Estimated by a model fitted to DFT

Task: estimate the surrogate HSE06 result for the Sc_Al-V_O complex in sapphire (Al2O3) (remark: shallow levels aren't counted).
Answer: thermodynamic charge transition level (+1/0) from the valence band 4.02 eV